A fitted model's guesses for known or invented materials (not first-principles results).

ML-r²SCAN+rVV10 with HSE06 band edges gives a S atom occupying a Cl lattice site in Cl2I2Ta in Immm (remark: further charges may be stable) a transition level above valence band (0/-1) of 1.15 eV. ML-r²SCAN gives amorphous Si89Mg7Sc4 oxide (remark: a learned potential made the glass) a formation energy of -2.93 eV/atom. ML-r²SCAN gives TaZr in contact with amorphous Al2O3 (remark: a learned potential made the glass; this method failed a lab check) an effective work function of 3.71 eV. ML-HSE06 predicts that BiCrO6Te in P-31c has an electronic permittivity of 4.68.